amorphous W63Ta21Co16 by ML-r²SCAN (remark: a learned potential made the glass) => density 16.65 g/cc
Pd1 Ru4 Zr2 (space group No. 139) by ML-r²SCAN => formation energy per atom -0.36 eV/atom
As(0001)–1L PtTe2 interface by ML-r2SCAN+rVV10 with HSE06 band edges (remark: this method failed a lab check) => φBn 0.44 eV
Ag4 La10 Rh1 Ru1 (space group No. 1) by ML-r²SCAN => bulk elastic modulus 39.8 GPa
Nb1 Pt1 (space group No. 51), (0 0 1) surface by ML-r²SCAN => electron work function 4.90 eV
Hf6TaCrSi2Ge14 (space group R-3m), (10-11) surface by ML-RPBE => E_ads(H) from RPBE -0.14 eV
amorphous Ga0.6Al0.4O1.5 deposited on Si by ML-r2SCAN with hybrid band edges (remark: a learned potential made the glass; this method failed a lab check) => CBO (Ga0.6Al0.4O1.5 relative to Si) 0.01 eV
Ac1 In1 Se1 (space group No. 156) by ML-r²SCAN => formation energy per atom -1.42 eV/atom